Sc2Mo3O12 in C2/c by ML-DFT-r2SCAN → universal elastic anisotropy (A_U) 0.84
(112̄0) WLa₆O₁₂ surface in R3̄, No. 148, from the bulk band edges by ML-DFT-r2SCAN → EA 0.33 eV